Predictions of a model fitted to DFT for materials that may not exist (not first-principles results).

With ML-r2SCAN with hybrid band edges, we obtain for amorphous Tb2O3 on Ge7Sn (remark: a learned potential made the glass; this method failed a lab check; 4f levels left out) a conduction band discontinuity ΔE_c (positive if higher in the insulator) of 2.77 eV.

With ML-r2SCAN+rVV10, we obtain for Pt3Sn(111) on top of Na2O(111) (antifluorite type) (remark: this method failed a lab check) an interface separation energy of 0.80 J m⁻².